ML-r²SCAN predicts that orthorhombic Mg6Au5As (Immm) has a negative of the ratio of the real to the imaginary part of the permittivity at 633 nm of 1.36.
ML-r²SCAN gives trigonal Ti4MoIr (P-3m1) a negative of the ratio of the real to the imaginary part of the permittivity at 633 nm of 0.03.
ML-r²SCAN predicts that orthorhombic Y4Pd3Au (Pmm2) has a negative of the ratio of the real to the imaginary part of the permittivity at 633 nm of 0.25.
ML-r²SCAN predicts that tetragonal ordered Ba0.5Sr0.5Ca6Sc (P4mm) has a negative of the ratio of the real to the imaginary part of the permittivity at 633 nm of 1.44.
ML-r²SCAN gives tetragonal MnIr4Al3 (I4/mmm) a negative of the ratio of the real to the imaginary part of the permittivity at 633 nm of 0.00.
ML-r²SCAN gives Hf3AlPd3Pt2Rh3 (R-3m) a negative of the ratio of the real to the imaginary part of the permittivity at 633 nm of 0.00.
ML-r²SCAN predicts that Sr2Zn5Pd4 (Fmmm) has a negative of the ratio of the real to the imaginary part of the permittivity at 633 nm of 0.79.
ML-r²SCAN gives orthorhombic Zr6Sb2As (Amm2) a negative of the ratio of the real to the imaginary part of the permittivity at 633 nm of 0.22.
ML-r²SCAN gives orthorhombic LaScCaCu (Amm2) a negative of the ratio of the real to the imaginary part of the permittivity at 633 nm of 0.46.
ML-r²SCAN gives tetragonal ZrRhCu2 (I-4m2) a negative of the ratio of the real to the imaginary part of the permittivity at 633 nm of 0.00.
ML-r²SCAN predicts that monoclinic AgTi11Ge (C2/m) has a negative of the ratio of the real to the imaginary part of the permittivity at 633 nm of 0.11.
ML-r²SCAN predicts that tetragonal CaSc3Lu4 (P4/mmm) has a negative of the ratio of the real to the imaginary part of the permittivity at 633 nm of 0.15.
ML-r²SCAN predicts that MgZrCuIr (F-43m) has a negative of the ratio of the real to the imaginary part of the permittivity at 633 nm of 0.00.
ML-r²SCAN predicts that InSbRh (C2/m) has a negative of the ratio of the real to the imaginary part of the permittivity at 633 nm of 0.04.
ML-r²SCAN gives tetragonal TiNi2Si3 (I4/mmm) a negative of the ratio of the real to the imaginary part of the permittivity at 633 nm of 0.00.
ML-r²SCAN predicts that tetragonal TiCo4Ni2 (P42/mnm) has a negative of the ratio of the real to the imaginary part of the permittivity at 633 nm of 0.19.
ML-r²SCAN gives orthorhombic Cu2Ag3Pd12Pt5 (Cmmm) a negative of the ratio of the real to the imaginary part of the permittivity at 633 nm of 0.86.
ML-r²SCAN gives ScMn2Co5 (I4/mmm) a negative of the ratio of the real to the imaginary part of the permittivity at 633 nm of 0.04.
ML-r²SCAN predicts that monoclinic PtMg2Au6 (C2/m) has a negative of the ratio of the real to the imaginary part of the permittivity at 633 nm of 0.88.
ML-r²SCAN predicts that monoclinic MgAg8Ga4 (C2/m) has a negative of the ratio of the real to the imaginary part of the permittivity at 633 nm of 1.20.
ML-r²SCAN gives tetragonal YAu5Al2 (I4/mmm) a negative of the ratio of the real to the imaginary part of the permittivity at 633 nm of 0.47.
ML-r²SCAN gives NiTi2Te6 (P-3m1) a negative of the ratio of the real to the imaginary part of the permittivity at 633 nm of 0.00.
ML-r²SCAN predicts that orthorhombic Sc8FeHf3N12 (Cmmm) has a negative of the ratio of the real to the imaginary part of the permittivity at 633 nm of 0.01.
ML-r²SCAN gives SbMgAl (Pnma) a negative of the ratio of the real to the imaginary part of the permittivity at 633 nm of 0.03.
ML-r²SCAN predicts that triclinic SmBe3ZnMoPb (P1) has a negative of the ratio of the real to the imaginary part of the permittivity at 633 nm of 0.01.
ML-r²SCAN gives rhombohedral La10Al2V6Zn5 (R3) a negative of the ratio of the real to the imaginary part of the permittivity at 633 nm of 0.16.
ML-r²SCAN gives trigonal Zr4InIr (P-3m1) a negative of the ratio of the real to the imaginary part of the permittivity at 633 nm of 0.08.
ML-r²SCAN gives tetragonal Am5Cr2Se (I4/mcm) a negative of the ratio of the real to the imaginary part of the permittivity at 633 nm of 0.03.
ML-r²SCAN gives trigonal ScTa12Al3 (P3121) a negative of the ratio of the real to the imaginary part of the permittivity at 633 nm of 0.08.
ML-r²SCAN gives monoclinic La3NiGa (Cm) a negative of the ratio of the real to the imaginary part of the permittivity at 633 nm of 0.21.
ML-r²SCAN predicts that tetragonal LaCo2Si2 (I4/mmm) has a negative of the ratio of the real to the imaginary part of the permittivity at 633 nm of 0.00.
ML-r²SCAN gives cubic HfPdOZn (F-43m) a negative of the ratio of the real to the imaginary part of the permittivity at 633 nm of 0.38.